Surrogate-model predictions

Ni3Se2(10-11)/Zr2Si(001) interface; estimated r²SCAN+rVV10; work of separation per unit area 3.31 J/m^2
YSi(010)/WC(10-10) interface; estimated r²SCAN+rVV10; work of separation per unit area 2.95 J/m^2